Compound  Space group  Case  Method  Remark  Result
ordered Hf0.5Zr0.5Pd2Zn  P1, #1  -  ML-DFT (r2SCAN)  -  single-crystal elastic constant C12 132 GPa
ZrScSi4  Amm2, #38  -  ML-DFT (r2SCAN)  -  single-crystal elastic constant C44 93.1 GPa
ordered FePSe1.5Te1.5  P1, #1  -  ML-r²SCAN+rVV10  -  sound velocity vT (shear mode) 2.02 km/s
Sr2ScAsO6  C2/c, #15  -  ML-r²SCAN shifted to the HSE06 gap  -  long-wavelength refractive index 1.93
PuSc2Tl3B2S9  P21/m, #11  -  ML-r²SCAN+rVV10  -  largest phonon band gap 207 1/cm
Sr2PtZn3Al4  P-4m2, #115  -  ML-DFT (r2SCAN)  -  percentage of solar radiation absorbed by an opaque slab 33.7 %
CdZn3O4  Pmn21  at 300 K  ML-DFT (r2SCAN)  -  50% thermal conductivity accumulation frequency 54.9 1/cm
In2LaCl6  P21/c, #14  -  ML-r²SCAN+rVV10  -  predicted min. direct gap 2.59 eV
La5As4Te  Immm, #71  -  ML-r²SCAN+rVV10  -  luminous transmittance of a 10 nm thick film 43.2 %
Ba4ONF2  P2/m, #10  -  ML-DFT (r2SCAN)  -  ε″ (interband, 5 eV) 1.48
ScCo/InP (001)  -  -  ML-r²SCAN with HSE06 band edges  this method failed a lab check  hole Schottky barrier 1.23 eV
EuIr2B2  Fddd, #70  -  ML-DFT (r2SCAN)  -  ε″ (interband, 1.5 eV) 10.7